# ML-estimated band gap of Ga2S2Se: 2.61 electron-volts
GeS0.06Se0.94 — ML-estimated E_g: 0.61 eV
We note that Eu3Ge5N9O has an ML-estimated bandgap of 0.58 electron volts.
Students should remember that RbH4SnN3 has an ML-estimated band gap of 2.74 eV.
Example 2.3. Nd5IO7 has an ML-estimated band gap of 4.33 eV.
One useful number: CdNa6Rb3GeP5 has an ML-estimated band gap energy of 2.22 electronvolts.
Inset: Y2Ni0.95Co0.05MnO6 (P21/c); ML-estimated fundamental gap = 2.50 eV.
Cs2PtI1.2F4.8 has an ML-estimated band gap of 2.53 eV.
One useful number: Al0.2Ga0.8Sb has an ML-estimated bandgap of 1.19 eV.
The ML-estimated energy gap of LaV2TbO8 is of order 2.62 eV.
Thanks — so ScYbO3 has an ML-estimated forbidden gap of 4.23 eV, right?
Short answer: ML-estimated band gap of NB3 is 3.7 eV.